Surrogate-model predictions

compound; method; remark; result
Fm-3m PtIn2(110)/R-3m As(0001) junction; ML-estimated r2SCAN+rVV10; -; work per unit area to separate the interface into two free surfaces 0.82 J/m²
Ir(001)–LaGaO3(010) interface; ML-estimated r2SCAN+rVV10; this method failed a lab check: a work of adhesion's change between two substrates; reversible work per unit area to separate the interface into two free surfaces 2.26 J/m²
P4/mmm TiAl(001)/R-3m Sr2NI(10-11) junction; ML-estimated r2SCAN+rVV10; this method failed a lab check: work of separation; work per unit area to separate the interface into two free surfaces 0.85 J/m²
Fm-3m LiCl(100)/P-31m CaSb2O6(10-12) junction; ML-estimated r2SCAN+rVV10; -; work per unit area to separate the interface into two free surfaces 0.64 J/m²
Fm-3m Co2MnGa(110) on I41/amd NbBO4(100); ML-estimated r2SCAN+rVV10; this method failed a lab check: work of separation; work per unit area to separate the interface into two free surfaces 1.61 J/m²
Sc(0001)–NiSi(111) interface; ML-estimated r2SCAN+rVV10; this method has passed no lab check, and failed one on pairs that react; reversible work per unit area to separate the interface into two free surfaces 4 J/m²
Im-3m Nb(100)/Fm-3m LaTe(100) junction; ML-estimated r2SCAN+rVV10; -; work per unit area to separate the interface into two free surfaces 2.06 J/m²
Pm-3n Nb3Ge(100)/Pna21 MgSiN2(010) junction; ML-estimated r2SCAN+rVV10; this method failed a lab check: work of separation; work per unit area to separate the interface into two free surfaces 2.83 J/m²
P-3m1 CaMg2Sb2(0001)/Immm Li2PdO2(001) junction; ML-estimated r2SCAN+rVV10; -; work per unit area to separate the interface into two free surfaces 0.82 J/m²
La(001)–Zr-terminated Zr2SnC(0001) interface; ML-estimated r2SCAN+rVV10; this method has passed no lab check, and failed one on pairs that react; reversible work per unit area to separate the interface into two free surfaces 2.32 J/m²
Pm-3m UO3(100)/Pm-3m RbMnF3(100) junction; ML-estimated r2SCAN+rVV10; -; work per unit area to separate the interface into two free surfaces 0.98 J/m²
Pm-3m YPt3(111)/F-43m NdPdBi(100) junction; ML-estimated r2SCAN+rVV10; this method failed a lab check: work of separation; work per unit area to separate the interface into two free surfaces 2.4 J/m²